Estimates, from a fitted model

# ML-estimated volume modulus [GPa]; ML-estimated formation enthalpy [eV/atom]; ML-estimated melting temperature [kelvins]
monoclinic NdLa3O6 (C2/c) 120 -3.71 2418
PdBr (palladium bromide) 32 -0.36 759
MnCuS3 71 -0.55 1024
Tm0.9024Pr0.0576Te (thulium praseodymium telluride) 62 -1.56 1999
Na0.06Li0.94FeO2 (sodium lithium iron oxide) 150 -1.95 1475
Fe2Sb (iron antimonide) 100 0.02 1206
Hf2.5Fe2.5P 170 -0.66 1952
La-Sn-Fe compound LaSn12Fe4 80 -0.16 1073